# Approximate values from a learned model for real and hypothetical materials (not first-principles results)

* monoclinic MgSn(SO$_{4}$)$_{2}$ in C2/m, #12, vacancy on the sulfur sublattice (V$_{S}$), at the chemical potential limit most favorable to the defect: ML-r2SCAN with HSE06 band edges (remark: further charges may be stable) defect formation energy with E$_{F}$ halfway between the VBM and CBM 3.98 eV
* Nd3OsO7 in Cmcm, Cl on O's site, in the growth that favours it most: ML-r2SCAN with HSE06 band edges (remark: further charges may be stable) defect formation energy with E$_{F}$ halfway between the VBM and CBM 1.69 eV
* Sr2GaAlSe5 in Cmc21, Si on Ga's site, in the growth that favours it most: ML-r2SCAN+rVV10 with HSE06 band edges (remark: further charges may be stable) defect formation energy with E$_{F}$ halfway between the VBM and CBM 0.61 eV
* triclinic scandium(III) sulfide (Sc$_{2}$S$_{3}$) in P$\bar{1}$, #2, substitutional nitrogen on the scandium site (N$_{Sc}$), at the chemical potential limit most favorable to the defect: ML-r2SCAN with HSE06 band edges (remark: further charges may be stable) defect formation energy with E$_{F}$ halfway between the VBM and CBM 3.56 eV